| Compound | Space group | Case | Functional | Remark | Result |
|---|---|---|---|---|---|
| CH5SeTeBr3 | P21/c | - | ML-r2SCAN+rVV10 | - | predicted Eg 1.73 eV |
| SnIr2Pt2Br18 | C2/c | - | ML-HSE | - | predicted Eg 1.85 eV |
| MgDy2Ge2 | P4/mbm | - | ML-r²SCAN | - | ρ(300 K) 35.8 uOhm cm |
| a-Ti70H30 (2.692 g/cc) | - | - | ML-r2SCAN+rVV10 | a learned potential made the glass | formation energy per atom -0.03 eV atom⁻¹ |
| Al4Os4Ge3 | P-4c2 | - | ML-HSE | - | predicted Eg 1.19 eV |
| Co19Y5As12 | P-62m | - | ML-r²SCAN | - | compression modulus 152 GPa |
| Zn2BeGeP2Se2 | Fdd2 | P_Be–Be_P double antisite, charge: 0 | ML-r²SCAN | - | formation energy of a pair of neighbouring anti-site defects 3.18 eV |
| CH3CeO7S | P43 | - | ML-r2SCAN+U | - | me* 48 mₑ |
| Al3RhMn | I4mm | - | ML-r²SCAN | - | ρ(300 K) 23.8 uOhm cm |
| TiAu2Zn6 | C2/m | - | ML-r²SCAN | - | predicted Eg 0.00 eV |
| a-Hf0.75Y0.14Si0.11O1.11N0.547 | - | - | ML-r2SCAN+rVV10 | a learned potential made the glass | formation energy per atom -2.98 eV atom⁻¹ |
| K6Tl2Hg4Br15Cl5 | R3m | - | ML-HSE | - | predicted Eg 1.87 eV |